Calculated results with some random noise added

We ran approximate HSE on C on N's site next to Zr on Al's site in wurtzite AlN in P63mc and found that its ε(+1/0) − Ev is 1.52 eV.
We ran approximate HSE on Ti on Hf's site next to interstitial H in HfO2 in Pca21 and found that its ε(+1/0) − Ev is 3.2 eV.
When a pair made of a missing Si atom and S substituting for C in 4H-silicon carbide is calculated with approximate HSE (remark: S_C–v_Si can rearrange into a lower defect), the acceptor ionization energy (0/-1) is 1.42 eV.